Surrogate-model predictions

## P6<sub>3</sub>/mmc Co(10-11)/Fm-3m NiSi<sub>2</sub>(111) interface
surrogate r²SCAN+rVV10 results
work of separation: 3.49 J m-2

## Pm-3m RuAl(100)/F-43m ZnS(100) interface
surrogate r²SCAN+rVV10 results
remark: this method failed a lab check: work of separation
work of separation: 2.71 J m-2

## Fm-3m Au(111) on P4/mmm Sr2Nb5O9(001)
surrogate r²SCAN+rVV10 results
work of separation: 1.63 J m-2

## Pnma Nb2C(100) on I4/mcm Ta2Si(101)
surrogate r²SCAN+rVV10 results
work of separation: 4.07 J m-2

## Pnma Ca<sub>2</sub>Si(001)/I4<sub>1</sub>/a SrWO<sub>4</sub>(112) interface
surrogate r²SCAN+rVV10 results
work of separation: 1.17 J m-2

## Ta(110) on PbF2(111) (fluorite structure)
surrogate r²SCAN+rVV10 results
remark: this method failed a lab check: a work of adhesion's change between two substrates
work of separation: 1.79 J m-2

## Cmcm SrSn(001)/Cmcm HfGe<sub>2</sub>(021) interface
surrogate r²SCAN+rVV10 results
work of separation: 1.24 J m-2

## R-3m Bi<sub>2</sub>Te<sub>2</sub>Se(0001)/Cmcm NaAlF<sub>4</sub>(010) interface
surrogate r²SCAN+rVV10 results
work of separation: 0.2 J m-2

## Pnma YScO<sub>3</sub>(001)/Pm-3m SrTiO<sub>3</sub>(110) interface
surrogate r²SCAN+rVV10 results
work of separation: 3 J m-2

## P6<sub>3</sub>/mmc Zr(10-10)/R-3m GaGeTe(0001) interface
surrogate r²SCAN+rVV10 results
remark: this method failed a lab check: work of separation
work of separation: 1.74 J m-2

## Cmcm ScGe(010)/Cm InGa<sub>3</sub>N<sub>4</sub>(010) [wurtzite (11-20)] interface
surrogate r²SCAN+rVV10 results
remark: this method failed a lab check: work of separation
work of separation: 2.87 J m-2

## Fd-3m YPt<sub>2</sub>(110)/Pm-3m RuAl(100) interface
surrogate r²SCAN+rVV10 results
work of separation: 3.78 J m-2

## Pnma Nb2C(201) on P63/mmc NbSe2(0001)
surrogate r²SCAN+rVV10 results
work of separation: 2.12 J m-2

## Fd-3m C(100) on Fm-3m CaO(100)
surrogate r²SCAN+rVV10 results
work of separation: 0.77 J m-2

## P63/mcm Nb5N6(0001) on Im-3m Mo(110)
surrogate r²SCAN+rVV10 results
work of separation: 2.4 J m-2

## Im-3m Mo(110)/I-42d CuInSe<sub>2</sub>(110) interface
surrogate r²SCAN+rVV10 results
remark: this method failed a lab check: work of separation
work of separation: 2.44 J m-2

## Ti(0001)/lithiophosphate-type Li<sub>3</sub>PO<sub>4</sub>(010) interface
surrogate r²SCAN+rVV10 results
remark: this method failed a lab check: a work of adhesion's change between two substrates
work of separation: 0.97 J m-2

## TiN(001)/orthorhombic perovskite-type LaInO<sub>3</sub>(001) interface
surrogate r²SCAN+rVV10 results
remark: this method failed a lab check: a work of adhesion's change between two substrates
work of separation: 1.93 J m-2

## F-43m ZnSe(111)A/P-3m1 La<sub>2</sub>O<sub>3</sub>(01-11) interface
surrogate r²SCAN+rVV10 results
work of separation: 0.59 J m-2

## Fm-3m ThP(100)/R-3m B<sub>13</sub>C<sub>2</sub>(01-15) interface
surrogate r²SCAN+rVV10 results
work of separation: 2.61 J m-2

## Pm-3m YPt<sub>3</sub>(100)/P2<sub>1</sub>3 PtAl(110) interface
surrogate r²SCAN+rVV10 results
work of separation: 3.92 J m-2

## P2<sub>1</sub>/m PbTi<sub>3</sub>O<sub>7</sub>(001)/P4mm PbTiO<sub>3</sub>(100) interface
surrogate r²SCAN+rVV10 results
work of separation: 1.45 J m-2

## Fm-3m Al(100)/R-3m Bi<sub>2</sub>Te<sub>2</sub>Se(0001) interface
surrogate r²SCAN+rVV10 results
remark: this method failed a lab check: work of separation
work of separation: 0.43 J m-2

## P6<sub>3</sub>/mmc MoS<sub>2</sub>(0001)/R-3m RbHoS<sub>2</sub>(0001) interface
surrogate r²SCAN+rVV10 results
work of separation: 0.24 J m-2